Surrogate-model predictions

monoclinic ZrO2 (space group P21/c), Al on Zr's site next to Sn on Zr's site
functional: surrogate HSE06
binding energy with pair and constituents neutral: 0.18 eV

hafnon, HfSiO4, Cu occupying one Hf site next to the Mg-on-Hf substitution
functional: surrogate HSE06
defect-pair binding energy for Cu_Hf(+1) + Mg_Hf(0) → Cu_Hf–Mg_Hf(+1): 0.85 eV